Machine-learning estimates, not calculations

Task: estimate the ML-predicted r2SCAN+rVV10 result for Pnma PtGe(001) on Fm-3m MgSe(100) (remark: this method failed a lab check: work of separation).
Answer: ideal work of separation (W_sep) 0.64 J m⁻²

Task: estimate the ML-predicted r2SCAN+rVV10 result for trigonal Ti₂O(101̄0)/hexagonal MoSe₂(0001) (remark: this method failed a lab check: work of separation).
Answer: ideal work of separation (W_sep) 1.95 J m⁻²

Task: estimate the ML-predicted r2SCAN+rVV10 result for bcc W(110)/fcc Co(111).
Answer: ideal work of separation (W_sep) 5.38 J m⁻²

Task: estimate the ML-predicted r2SCAN+rVV10 result for tetragonal Ti₅Se₄(110)/cubic Mo₃Ge(100).
Answer: ideal work of separation (W_sep) 1.97 J m⁻²

Task: estimate the ML-predicted r2SCAN+rVV10 result for Ga(010)/MoN(0001) (remark: this method has passed no lab check, and failed one on pairs that react).
Answer: separation work 2.15 J m⁻²

Q: What does ML-predicted r2SCAN+rVV10 give for cubic Ir(110)/orthorhombic Zr₃AlN(001)?
A: The ideal work of separation (W_sep) is 5.51 J m⁻².

Q: What does ML-predicted r2SCAN+rVV10 give for P4/mmm TlAlF4(001) on Cmcm Ca3VN3(100)?
A: The ideal work of separation (W_sep) is 0.78 J m⁻².

Q: What does ML-predicted r2SCAN+rVV10 give for pyrochlore Bi₂Ru₂O₇(110)/cubic Fe(110)?
A: The ideal work of separation (W_sep) is 3.16 J m⁻².

Task: estimate the ML-predicted r2SCAN+rVV10 result for monoclinic MoO₂(010)/rhombohedral Sb₂Te₂Se(0001) (remark: this method failed a lab check: work of separation).
Answer: ideal work of separation (W_sep) 0.27 J m⁻²

Q: What does ML-predicted r2SCAN+rVV10 give for P63/mmc Ru(0001) on Fm-3m Li3Sb(100) (remark: this method failed a lab check: work of separation)?
A: The ideal work of separation (W_sep) is 2.15 J m⁻².

Q: What does ML-predicted r2SCAN+rVV10 give for L21 Co₂FeAl(110)/fcc Cu(110)?
A: The ideal work of separation (W_sep) is 3.41 J m⁻².

Task: estimate the ML-predicted r2SCAN+rVV10 result for Fe(110) on B-ended VB2(0001) (aluminium diboride structure) (remark: this method has passed no lab check, and failed one on pairs that react).
Answer: separation work 5.06 J m⁻²

Task: estimate the ML-predicted r2SCAN+rVV10 result for body-centered tetragonal In(001)/Pu2C3-type Y₂C₃(110).
Answer: ideal work of separation (W_sep) 1.82 J m⁻²

Q: What does ML-predicted r2SCAN+rVV10 give for C2/c Cu6Sn5(001) on I4/mmm In(001)?
A: The ideal work of separation (W_sep) is 1.59 J m⁻².

Task: estimate the ML-predicted r2SCAN+rVV10 result for bcc V(110)/rhombohedral MgAl₂Se₄(0001) (remark: this method failed a lab check: work of separation).
Answer: ideal work of separation (W_sep) 0.89 J m⁻²

Q: What does ML-predicted r2SCAN+rVV10 give for CdSb-type ZnAs(100)/rhombohedral LaAlO₃(011̄2)?
A: The ideal work of separation (W_sep) is 1.41 J m⁻².

Q: What does ML-predicted r2SCAN+rVV10 give for tetragonal Cu₂HgGeS₄(001)/cubic Cu₃NbSe₄(100)?
A: The ideal work of separation (W_sep) is 0.73 J m⁻².

Task: estimate the ML-predicted r2SCAN+rVV10 result for cubic LaSn₃(100)/tetragonal NbP(001).
Answer: ideal work of separation (W_sep) 3.45 J m⁻²

Task: estimate the ML-predicted r2SCAN+rVV10 result for cubic Nb₃Sn(100)/monoclinic NbTe₂(201̄).
Answer: ideal work of separation (W_sep) 1.87 J m⁻²

Task: estimate the ML-predicted r2SCAN+rVV10 result for fcc Cu(110)/tetragonal Ti₅Te₄(100).
Answer: ideal work of separation (W_sep) 0.97 J m⁻²

Q: What does ML-predicted r2SCAN+rVV10 give for γ′-Cu₃Al(100)/orthorhombic VB(111)?
A: The ideal work of separation (W_sep) is 3.5 J m⁻².

Task: estimate the ML-predicted r2SCAN+rVV10 result for bcc W(110)/cubic ScAs(100).
Answer: ideal work of separation (W_sep) 2.83 J m⁻²

Task: estimate the ML-predicted r2SCAN+rVV10 result for P63/mmc PtSb(10-10) on Pm-3m TlBr(110) (remark: this method failed a lab check: work of separation).
Answer: ideal work of separation (W_sep) 0.4 J m⁻²

Task: estimate the ML-predicted r2SCAN+rVV10 result for monoclinic ZrTe₃(001)/tetragonal CuInSe₂(110) (remark: this method failed a lab check: work of separation).
Answer: ideal work of separation (W_sep) 0.38 J m⁻²